Properties predicted by machine learning for known or invented materials

formula & method & remark & formation energy [eV/atom] \\
\hline
non-crystalline 97GeO$_{2}$–3SrO (mol%) & ML-DFT (r2SCAN) & a learned potential made the glass & -2.13 \\